Estimates for ideal, clean interfaces

Formula	Functional	Remark	Work of separation W$_{sep}$ [J/m^2]
Pm-3n Mo3Si(100) on P42/mnm MoO2(100)	ML-estimated r2SCAN+rVV10	-	2.89
CaAg(010) deposited on CrSb(0001)	ML-estimated r2SCAN+rVV10	-	1.69
Ho(10$\bar{1}$0) deposited on SrHg(110)	ML-estimated r2SCAN+rVV10	-	1.71
Fd-3m LaRh2(111) on Pnnm OsAs2(010)	ML-estimated r2SCAN+rVV10	this method failed a lab check: work of separation	2.54
TiSi(110) deposited on NbSb$_{2}$(20$\bar{1}$)	ML-estimated r2SCAN+rVV10	-	1.73
I41/amd HfSiO4(101) on Fm-3m Li3Sb(110)	ML-estimated r2SCAN+rVV10	-	1.55
HfC(100) deposited on Hf$_{2}$Ge(211)	ML-estimated r2SCAN+rVV10	-	2.41
Ni$_{3}$Sn$_{4}$(100) deposited on MgS(100)	ML-estimated r2SCAN+rVV10	this method failed a lab check: work of separation	1.09
Bi$_{2}$Al$_{4}$O$_{9}$(010) deposited on KZnF$_{3}$(110)	ML-estimated r2SCAN+rVV10	-	0.32
LaRu$_{2}$(110) deposited on Y$_{2}$MoO$_{6}$(010)	ML-estimated r2SCAN+rVV10	this method failed a lab check: work of separation	2.16
NiGe(011) deposited on Y$_{2}$C(10$\bar{1}$4)	ML-estimated r2SCAN+rVV10	-	2.29
Ni$_{3}$B(001) deposited on Mg(10$\bar{1}$0)	ML-estimated r2SCAN+rVV10	-	3.68
La$_{10}$Si$_{8}$O$_{3}$(10$\bar{1}$0) deposited on FeSe$_{2}$(001)	ML-estimated r2SCAN+rVV10	this method failed a lab check: work of separation	1.93
Co$_{2}$FeAl(110) deposited on ZnGeAs$_{2}$(110)	ML-estimated r2SCAN+rVV10	this method failed a lab check: work of separation	2.38
Co$_{2}$MnGa(100) deposited on AgAlSe$_{2}$(101)	ML-estimated r2SCAN+rVV10	this method failed a lab check: work of separation	1.94
KO(110) deposited on La$_{2}$O$_{2}$Se(01$\bar{1}$1)	ML-estimated r2SCAN+rVV10	-	0.7
P63/mmc Hf(10-11) on Fm-3m KI(100)	ML-estimated r2SCAN+rVV10	this method failed a lab check: work of separation	0.5
ZrTe$_{5}$(021) deposited on BaSb$_{2}$O$_{6}$(10$\bar{1}$1)	ML-estimated r2SCAN+rVV10	this method failed a lab check: work of separation	0.22
P-6m2 MoC(10-11) on Fm-3m Au(110)	ML-estimated r2SCAN+rVV10	-	2.76
P41212 TeO2(110) on I41/a CaMoO4(112)	ML-estimated r2SCAN+rVV10	-	0.64
BaZrN$_{2}$(001) deposited on RuTe$_{2}$(100)	ML-estimated r2SCAN+rVV10	-	0.73
K$_{2}$Se(111) deposited on KBr(100)	ML-estimated r2SCAN+rVV10	-	0.24
P-6m2 TaN(10-10) on Im-3m Ra(110)	ML-estimated r2SCAN+rVV10	-	1.56
film of Pt(001) on In$_{2}$O$_{3}$(11$\bar{2}$0) (corundum type)	ML-estimated r2SCAN+rVV10	this method failed a lab check: a work of adhesion's change between two substrates	1.72